Task: estimate the ML-r2SCAN meta-GGA result for the (110) surface plane of GaO6PbSb [P42nm].
Answer: surface energy 1.09 J/m2

Q: What does ML-HSE06 hybrid DFT give for amorphous aluminum yttrium silicon oxide (Y/(Al+Y+Si) = 0.29, Si/(Al+Y+Si) = 0.19) (remark: a learned potential made the glass)?
A: The predicted gap with tail states is 5.45 eV.

Task: estimate the ML-r²SCAN with HSE06 band edges result for a vacancy on the iron sublattice (V_Fe) in CaFe2N2 [P-3m1] (in the growth regime where the defect forms most readily) (remark: further charges may be stable).
Answer: formation energy with Fermi level in mid gap 1.28 eV

Task: estimate the ML-r²SCAN with HSE06 band edges result for PdGa5/GaN(10-10) (remark: this method failed a lab check).
Answer: electron barrier 1.08 eV

Task: estimate the ML-r2SCAN meta-GGA result for CdSe8Zn7 [F-43m].
Answer: electronic permittivity by r2SCAN 6.44

Q: What does ML-r2SCAN meta-GGA give for the (112) surface plane of Ge7Ti3 [P-4m2]?
A: The work function is 4.40 eV.

Task: estimate the ML-r2SCAN meta-GGA result for CuLa2O6Pt [P21/c].
Answer: bulk modulus 158 GPa

Q: What does ML-PBEsol + spin-orbit coupling give for AsGa5Hg [P4/mmm]?
A: The phonon-limited resistivity at 300 K is 19.1 μΩ cm.

Task: estimate the ML-HSE06 hybrid DFT result for O5SbV [P21/m].
Answer: predicted band gap 3.30 eV

Q: What does ML-GGA-PBEsol give for the (110) surface plane of Ga7Ni3 [Im-3m]?
A: The work function is 4.33 eV.

Task: estimate the ML-r2SCAN meta-GGA result for amorphous lanthanum tantalum aluminum oxide (Ta/(La+Ta+Al) = 0.3, Al/(La+Ta+Al) = 0.29) (remark: a learned potential made the glass).
Answer: predicted gap with tail states 4.16 eV

Task: estimate the ML-r2SCAN meta-GGA result for a neutral vacancy on the oxygen sublattice (V_O) in Na2O12RuTi3 [P-3m1] (μ_O at the O-rich limit).
Answer: formation energy -0.11 eV

Task: estimate the ML-r²SCAN with HSE06 band edges result for selenium substituting for oxygen (Se_O) in FeLa3O6 [Cmc21] (remark: further charges may be stable).
Answer: transition level above valence band (+1/0) 1.35 eV

Q: What does ML-r²SCAN+rVV10 give for amorphous Se-Te-S-Sb (27 at.% Te, 20 at.% S and 17 at.% Sb, balance Se) (remark: a learned potential made the glass)?
A: The formation energy is -0.01 eV/atom.

Task: estimate the ML-r²SCAN+rVV10 result for Ce2O7Y2 [R3m].
Answer: shear modulus 70 GPa

Q: What does ML-r2SCAN meta-GGA give for the (111) surface plane of CoGdLiTi2 [Cmcm]?
A: The surface energy is 1.23 J/m2.

Task: estimate the ML-r2SCAN meta-GGA result for a pair of Al_C and C_Al antisite defects in Al4CO8 [Aem2] (charge: 0).
Answer: energy to exchange two nearby atoms 2.19 eV

Task: estimate the ML-r²SCAN+rVV10 with HSE06 band edges result for P4/mmm TaRu(101) on Fm-3m MgS(100) (remark: this method failed a lab check).
Answer: electron barrier 0.64 eV

Q: What does ML-r2SCAN meta-GGA give for the (103) surface plane of Li2P2Pt6Rh5Ti3 [I4mm]?
A: The work function is 4.27 eV.

Q: What does ML-HSE06 hybrid DFT give for a vacancy on the barium sublattice (V_Ba) in Ba4Mo2PdSe9W [R3] (remark: further charges may be stable)?
A: The transition level above valence band (0/-1) is 0.26 eV.

Task: estimate the ML-r2SCAN meta-GGA result for Ba2GeSb3 [P-4m2].
Answer: plasma frequency 3.73 eV

Task: estimate the ML-r²SCAN+rVV10 with HSE06 band edges result for Rb2S(111) on top of tetragonal ZrO2(001), lattice match 2.
Answer: valence offset (film less substrate) 4.49 eV

Task: estimate the ML-HSE06 hybrid DFT result for amorphous Si52Sc42La6 oxide (remark: a learned potential made the glass).
Answer: predicted gap with tail states 5.62 eV

Q: What does ML-r2SCAN meta-GGA give for the (001) surface plane of GeNiSc [Pnma]?
A: The surface energy is 1.96 J/m2.